Machine-learning estimates, not calculations

crystal  symmetry  case  method  remark  result
InGaZnO4  P2/m  Re on Ga's site next to interstitial F, an ordered alloy  ML-predicted HSE06  shallow levels aren't counted  energy of the +1/0 transition above the valence band top 2.55 eV
β-Si3N4  -  aluminum on the silicon site paired with iron substituting for silicon  estimated HSE06  shallow levels aren't counted  (-2/-3) level measured from the valence band maximum 4.57 eV